A fluorine-on-sulfur substitution in AsInS4 (I-4) (in the growth that favours it most) was studied in ML-r2SCAN+rVV10 with HSE06 band edges (remark: further charges may be stable), where its formation energy E_f of the defect with charge +1 for a Fermi level at the top of the valence band equals -0.1 eV.
Within ML-r2SCAN with HSE06 band edges, F on O's site in BaW2TeO9 (P21) (in the growth that favours it most) (remark: further charges may be stable) is found to have a formation energy E_f of the defect with charge +1 for a Fermi level at the top of the valence band of -2.1 eV.
A nitrogen-on-oxygen substitution in Mo2O8Zr (C2/c) (in the growth that favours it most) was studied in ML-r2SCAN with HSE06 band edges (remark: further charges may be stable), where its formation energy E_f of the defect with charge +1 for a Fermi level at the top of the valence band equals 2.3 eV.
A magnesium-on-copper substitution in CuO2Sc (R-3m) (in the growth that favours it most) was studied in ML-r2SCAN with HSE06 band edges (remark: further charges may be stable), where its formation energy E_f of the defect with charge +1 for a Fermi level at the top of the valence band equals 1.0 eV.